Approximate values from a learned model for real and hypothetical materials (not calculations)

Within ML-r²SCAN, GdAlBi (No. 25) is found to have an incompressibility of 59 GPa.